Machine-learning estimates, not calculations

Task: estimate the ML-estimated r2SCAN+rVV10 result for SiTe2(01-11) (P-3m1) on top of TaNi3(010) (Pmmn).
Answer: work of separation 3.5 J/m²

Q: What does ML-estimated r2SCAN+rVV10 give for NbN(10-11) (P-6m2) on top of Sn(100) (I41/amd)?
A: The work of separation is 2.8 J/m².

Task: estimate the ML-estimated r2SCAN+rVV10 result for Ti3AlC2(0001) (P63/mmc) on top of CuAlTe2(103) (I-42d) (remark: this method failed a lab check: work of separation).
Answer: work of separation 2.7 J/m²

Q: What does ML-estimated r2SCAN+rVV10 give for Fm-3m Rh2P(110) on P6/mmm TiB2(0001)?
A: The work of separation is 5.3 J/m².

Q: What does ML-estimated r2SCAN+rVV10 give for PdTe2(0001) (P-3m1) on top of YRh2(111) (Fd-3m)?
A: The work of separation is 2.5 J/m².

Task: estimate the ML-estimated r2SCAN+rVV10 result for CdCl2(0001) (R-3m) on top of InGaO3(0001) (P63/mmc).
Answer: work of separation 0.2 J/m²

Task: estimate the ML-estimated r2SCAN+rVV10 result for Ru(0001) (P63/mmc) on top of BaMg2Sb2(0001) (P-3m1) (remark: this method failed a lab check: work of separation).
Answer: work of separation 2.3 J/m²

Q: What does ML-estimated r2SCAN+rVV10 give for Ag(100) (Fm-3m) on top of Ta3B2(100) (P4/mbm)?
A: The work of separation is 2.7 J/m².

Q: What does ML-estimated r2SCAN+rVV10 give for Cmcm YSi(111) on P4/mmm Ba2Nb5O9(001)?
A: The work of separation is 1.2 J/m².

Q: What does ML-estimated r2SCAN+rVV10 give for Dy2O3(110) (Ia-3) on top of ZnTe(110) (F-43m)?
A: The work of separation is 0.5 J/m².

Q: What does ML-estimated r2SCAN+rVV10 give for Pm-3m Pd3Sn(111) on P-3m1 Hf2N2S(0001) (remark: this method failed a lab check: work of separation)?
A: The work of separation is 1.4 J/m².

Task: estimate the ML-estimated r2SCAN+rVV10 result for TiN(100) (Fm-3m) on top of Dy(10-11) (P63/mmc).
Answer: work of separation 2.3 J/m²

Task: estimate the ML-estimated r2SCAN+rVV10 result for V8N(100) (P42/mnm) on top of Cu2O(110) (Pn-3m) (remark: this method failed a lab check: work of separation).
Answer: work of separation 4.1 J/m²

Task: estimate the ML-estimated r2SCAN+rVV10 result for Sb(0001) on Al-ended Ti2AlC(0001) (211 MAX structure) (remark: this method has passed no lab check, and failed one on pairs that react).
Answer: work of separation 0.8 J/m²

Q: What does ML-estimated r2SCAN+rVV10 give for I41md TaAs(101) on P-62m SrAs(10-10) (remark: this method failed a lab check: work of separation)?
A: The work of separation is 1.7 J/m².

Task: estimate the ML-estimated r2SCAN+rVV10 result for RbTbSe2(10-14) (R-3m) on top of CeO2(111) (Fm-3m).
Answer: work of separation 0.6 J/m²